Machine-learning estimates, not calculations

Crystal & Space group & Case & Functional & Binding energy in the neutral charge state [eV] \\
\hline
monoclinic HfO2 & P21/c & As_Hf-In_Hf complex & ML-HSE06 & 3.36 \\